# A fitted model's guesses for materials that may not exist

| Compound | Space group | Theory | Distance to the next valence band [eV] |
|---|---|---|---|
| Ba2SrCaLa2Al2Se10 | P21/c | ML-r²SCAN | 0.003 |
| Na₁₀OSe₄ | I4/m, No. 87 | ML-r2SCAN+rVV10 | 0.001 |
| GaLaO₄Zn | R3m, No. 160 | ML-r²SCAN | 0.001 |
| F₆InNaSr | P3̄1c, No. 163 | ML-r²SCAN | 0.000 |
| Al₄OSTe₄ | P6₁, No. 169 | ML-r2SCAN+rVV10 | 0.006 |
| Br₂H₁₂Sr₇ | P6̄, No. 174 | ML-r²SCAN | 0.004 |
| B₂BaO₆Tc | R3̄m, No. 166 | ML-r²SCAN | 0.196 |
| C₂H₃AgN₄S | P2₁/c, No. 14 | ML-r2SCAN+rVV10 | 0.000 |
| CuF₈Ta | P2/c, No. 13 | ML-r2SCAN+rVV10 | 0.000 |
| InS₄SrTl | Cmcm, No. 63 | ML-r²SCAN | 0.035 |
| BeMoN₄Sr₂ | Pmn2₁, No. 31 | ML-r²SCAN | 0.017 |
| N₁₀Si₄Sn₂U | Pnnm, No. 58 | ML-r²SCAN | 0.006 |
| NbOP | Fdd2, No. 43 | ML-r²SCAN | 0.171 |
| BaMoN₄Sr₂ | Pmn2₁, No. 31 | ML-r²SCAN | 0.008 |
| BrMoO₄Sc | C2/m, No. 12 | ML-r²SCAN | 0.386 |
| S₇Sc₂SnY₂ | P1, No. 1 | ML-r²SCAN | 0.843 |
| AgF₆Fr | R3̄m, No. 166 | ML-r²SCAN | 0.017 |
| AuF₈Na₅ | I4̄, No. 82 | ML-r²SCAN | 0.239 |
| HO₅Rb₅Si | C2/m, No. 12 | ML-r²SCAN | 0.002 |
| CCl₂Mo₂ | P3̄m1, No. 164 | ML-r2SCAN+rVV10 | 0.077 |
| Ba2AlVO6 | P3 | ML-r²SCAN | 0.026 |
| KP | P2₁2₁2₁, No. 19 | ML-r2SCAN+rVV10 | 0.012 |
| Cl₂N₃Sr₃Ta | P6₃cm, No. 185 | ML-r²SCAN | 0.006 |
| CsOS | P1, No. 1 | ML-r2SCAN+rVV10 | 0.375 |
| Cr₃Li₂Se₁₀ | Cc, No. 9 | ML-r²SCAN | 0.011 |
| Cs₃NbSe₃Te | R3m, No. 160 | ML-r2SCAN+rVV10 | 0.002 |
| CdGdRbTe₃ | Cmcm, No. 63 | ML-r2SCAN+rVV10 | 0.053 |
| Cd₃K₂O₁₀Ti₃ | C2/c, No. 15 | ML-r²SCAN | 0.005 |
| C₄H₁₄O₈P₂Cd | C2/c, No. 15 | ML-r2SCAN+rVV10 | 0.002 |
| CuMgNdS₃ | P2₁/m, No. 11 | ML-r²SCAN | 0.217 |
| BaSr₃Te₄ | Pmn2₁, No. 31 | ML-r2SCAN+rVV10 | 0.003 |
| Cs₇Rb₇S₉ScSe₁₄Si₇ | Pmn2₁, No. 31 | ML-r2SCAN+rVV10 | 0.005 |